Estimates, from a fitted model

For each compound: ML-estimated Young's modulus [gigapascals]; ML-estimated formation enthalpy [eV per atom]; ML-estimated mean atomic volume [Å³]
Ti4NbO4N is 296 -2.52 10.9
Ge0.54Mn0.185Co0.185B0.09 is 198 -0.19 13.4
Nb0.3Ni0.7 is 224 -0.28 12.8
Ba0.92Ni4Sb9.6Sn2.4 (Im-3) is 106 -0.31 24
Mn2.99Tb0.01Sb2 (P-3m1) is 65 -0.17 19.6
GaGe2 is 84 -0.02 21
Sm2MgSn2 is 95 -0.75 27
Ti2CTe is 206 -0.95 15.1